# Machine-learning estimates for known or invented materials (not calculations)

| Formula | Method | Remark | EWF [eV] |
|---|---|---|---|
| Bi3V on amorphous HfO2 with 2 O/nm² between them | ML-r2SCAN | a learned potential made the glass; this method failed a lab check | 4.50 |
| Ru3Pt/amorphous HfO2 interface | ML-r2SCAN | a learned potential made the glass; this method failed a lab check | 4.57 |
| crystalline Lu3Hf/amorphous ZrO2 interface | ML-r2SCAN | a learned potential made the glass; this method failed a lab check | 3.51 |
| crystalline Ti3RhN4/amorphous ZrO2 interface | ML-r2SCAN | a learned potential made the glass; this method failed a lab check | 3.78 |
| largely disordered Tl3Ni on amorphous Al2O3 with 2 O/nm² between them | ML-r2SCAN | a learned potential made the glass; this method failed a lab check | 4.30 |
| crystalline Ti3LaC4/amorphous HfSiO4 interface | ML-r2SCAN | a learned potential made the glass; this method failed a lab check | 3.81 |
| crystalline Cr3Nb on amorphous ZrO2 | ML-r2SCAN | a learned potential made the glass; this method failed a lab check | 3.79 |
| TiHf/amorphous HfSiO4 interface | ML-r2SCAN | a learned potential made the glass; this method failed a lab check | 3.94 |